formula & symmetry & system & method & site-exchange energy for two neighboring atoms [eV] \\
\hline
Si3Ge & P-4m2 & Ge and Si on each other's sites, charge: 0 & ML-r²SCAN & -0.12 \\
Ca2Ge & Pnma & Ge and Ca on each other's sites, charge: 0 & ML-r²SCAN & 4.61 \\
CaSc2O4 & Fd-3m & Sc and Ca on each other's sites, charge: 0 & ML-r²SCAN & 0.93 \\
La2O5Zr & P2_1/m, no. 11 & paired Zr-on-La and La-on-Zr antisites, charge: 0 & ML-r²SCAN & 1.39 \\
Mg2O6V2Zr & P2_1/c, no. 14 & paired Mg-on-V and V-on-Mg antisites, charge: 0 & ML-r2SCAN+U & 0.10 \\
AuInPd4 & P4/mmm, no. 123 & paired Pd-on-Au and Au-on-Pd antisites, charge: 0 & ML-r²SCAN & 0.25 \\
RbGe3NbO9 & P-6c2 & Ge and Nb on each other's sites, charge: 0 & ML-r²SCAN & 1.16 \\
Al15HfTb4 & R-3m, no. 166 & paired Hf-on-Al and Al-on-Hf antisites, charge: 0 & ML-r²SCAN & 1.59 \\
Co4Hf3La7O23Sr2 & C2/c, no. 15 & paired Hf-on-La and La-on-Hf antisites, charge: 0 & ML-r²SCAN & 2.23 \\
BaBi2Ta2O9 & I4/mmm & Bi and Ba on each other's sites, charge: 0 & ML-r²SCAN & 0.58 \\
O16Si3Sn2Sr3Zn3 & P6_3, no. 173 & paired Si-on-Zn and Zn-on-Si antisites, charge: 0 & ML-r²SCAN & 2.05 \\
Cu6GeS5 & P2_1/m, no. 11 & paired Cu-on-Ge and Ge-on-Cu antisites, charge: 0 & ML-r2SCAN+rVV10 & 1.18 \\
As2BaO21P6 & P2_1/c, no. 14 & paired As-on-Ba and Ba-on-As antisites, charge: 0 & ML-r²SCAN & 3.68 \\
Fe2Te4Y & R-3m, no. 166 & paired Y-on-Te and Te-on-Y antisites, charge: 0 & ML-r²SCAN & 4.08 \\
N2OZr2 & P1, no. 1 & paired N-on-O and O-on-N antisites, charge: 0 & ML-r²SCAN & -0.19 \\
Bi2Sc & I4/mmm, no. 139 & paired Bi-on-Sc and Sc-on-Bi antisites, charge: 0 & ML-r²SCAN & 2.58 \\
PPt5Sn & P4/mmm, no. 123 & paired Pt-on-Sn and Sn-on-Pt antisites, charge: 0 & ML-r²SCAN & 2.00 \\
Si3Ge3B6As7 & Cm & Ge and Si on each other's sites, charge: 0 & ML-r²SCAN & -0.20 \\
Ge13La3Mg2Ni7 & Pm, no. 6 & paired Ni-on-Ge and Ge-on-Ni antisites, charge: 0 & ML-r²SCAN & 0.96 \\
Sb3Se4 & R-3m, no. 166 & paired Sb-on-Se and Se-on-Sb antisites, charge: 0 & ML-r2SCAN+rVV10 & 0.31 \\
CoMnNi2O7Pr2 & R-3, no. 148 & paired Co-on-Mn and Mn-on-Co antisites, charge: 0 & ML-r2SCAN+U & 0.51 \\
FePd2Rh5 & I4/mmm, no. 139 & paired Pd-on-Rh and Rh-on-Pd antisites, charge: 0 & ML-r²SCAN & -0.09 \\
HfPbS3 & Cmcm, no. 63 & paired Hf-on-S and S-on-Hf antisites, charge: 0 & ML-r²SCAN & 8.42 \\
Al8Ru4Sr & Pmmn, no. 59 & paired Ru-on-Al and Al-on-Ru antisites, charge: 0 & ML-r²SCAN & 1.84 \\
beryllium silicate (Be2SiO4) & I-42d, no. 122 & paired Si-on-Be and Be-on-Si antisites, charge: 0 & ML-r²SCAN & 3.28 \\
Al3La2Si5 & Ibam, no. 72 & paired Al-on-Si and Si-on-Al antisites, charge: 0 & ML-r²SCAN & 0.32 \\
C4Ca2Ni & Ibam, no. 72 & paired C-on-Ni and Ni-on-C antisites, charge: 0 & ML-r²SCAN & 3.03 \\
MnIn2 & Fd-3m & In and Mn on each other's sites, charge: 0 & ML-r²SCAN & 0.90 \\
NbTc2V & Fm-3m, no. 225 & paired Nb-on-Tc and Tc-on-Nb antisites, charge: 0 & ML-r²SCAN & 0.80 \\
As4Ga3Mn & I-42m, no. 121 & paired Ga-on-As and As-on-Ga antisites, charge: 0 & ML-r²SCAN & 1.06 \\
As3Ba2O11P3 & P1, no. 1 & paired Ba-on-As and As-on-Ba antisites, charge: 0 & ML-r²SCAN & 2.49 \\
SrSiO3 & P-1 & Si and Sr on each other's sites, charge: 0 & ML-r²SCAN & 5.91 \\